Estimated by a model fitted to DFT

1T-PdTe2(0001)/rock-salt ThP(100) was studied in estimated r2SCAN+rVV10, where its interface separation energy equals 1.2 J/m².
Within estimated r2SCAN+rVV10, L21 Co2FeAl(100)/tetragonal FePt(100) is found to have an interface separation energy of 4.6 J/m².
Within estimated r2SCAN+rVV10, cubic Na2S(110)/antifluorite Na2Te(111) is found to have an interface separation energy of 0.5 J/m².
cubic LaPt2(110)/tetragonal V3B2(100) was studied in estimated r2SCAN+rVV10, where its interface separation energy equals 3.7 J/m².
Within estimated r2SCAN+rVV10, rock-salt ThSe(100)/cubic ZrRh3(110) is found to have an interface separation energy of 3.4 J/m².
I-42d AgGaTe2(110) on I41/amd HfSiO4(110) was studied in estimated r2SCAN+rVV10, where its interface separation energy equals 0.4 J/m².
δ-NbN(100)/tetragonal Ta2Ni(101) was studied in estimated r2SCAN+rVV10, where its interface separation energy equals 3.9 J/m².
hexagonal BN(0001)/rhombohedral RbTmO2(0001) was studied in estimated r2SCAN+rVV10, where its interface separation energy equals 0.2 J/m².
Within estimated r2SCAN+rVV10, tetragonal ScVO4(110)/rhombohedral AlF3(10-11) is found to have an interface separation energy of 1.1 J/m².
Cmcm YSi(001) on P-4m2 AlInP2(112) [zincblende (110)] was studied in estimated r2SCAN+rVV10 (remark: this method failed a lab check: work of separation), where its interface separation energy equals 1.3 J/m².
tetragonal CuAu(110)/cubic Mo3Ge(110) was studied in estimated r2SCAN+rVV10, where its interface separation energy equals 3.8 J/m².
Within estimated r2SCAN+rVV10, hexagonal ZnO(0001)A/trigonal MgBr2(0001) is found to have an interface separation energy of 0.6 J/m².
cubic NbO(110)/hexagonal Ti2InN(0001) was studied in estimated r2SCAN+rVV10, where its interface separation energy equals 2.4 J/m².
Within estimated r2SCAN+rVV10, monoclinic Hf2Te(100)/monoclinic TaS3(10-1) is found to have an interface separation energy of 1.1 J/m².
Within estimated r2SCAN+rVV10, trigonal ThCu2P2(0001)/monoclinic TiS3(001) is found to have an interface separation energy of 0.8 J/m².
Within estimated r2SCAN+rVV10, cubic Co2MnGa(111)/rhombohedral Sb2Te2Se(0001) (remark: this method failed a lab check: work of separation) is found to have an interface separation energy of 1.8 J/m².
Within estimated r2SCAN+rVV10, cubic YZn(110)/tetragonal MoO2(100) is found to have an interface separation energy of 3 J/m².
tetragonal CuAl2(101)/cubic YSb(100) was studied in estimated r2SCAN+rVV10, where its interface separation energy equals 1.2 J/m².
Within estimated r2SCAN+rVV10, P-1 Ca2V2O7(100) on P2/c InTaO4(010) is found to have an interface separation energy of 1.1 J/m².
trigonal Ag2BaS2(0001)/hexagonal Si3N4(0001) was studied in estimated r2SCAN+rVV10, where its interface separation energy equals 1.6 J/m².
cubic LuPd(100)/hexagonal AuSn(10-11) was studied in estimated r2SCAN+rVV10, where its interface separation energy equals 3.1 J/m².
I4/mmm NbPd3(112) on Fm-3m Ag(110) was studied in estimated r2SCAN+rVV10, where its interface separation energy equals 2.6 J/m².
Within estimated r2SCAN+rVV10, I4/mmm Gd2BiO2(001) on P213 PdGa(100) is found to have an interface separation energy of 2.3 J/m².
bcc Na(100)/cubic KCl(100) was studied in estimated r2SCAN+rVV10 (remark: this method failed a lab check: work of separation), where its interface separation energy equals 0.1 J/m².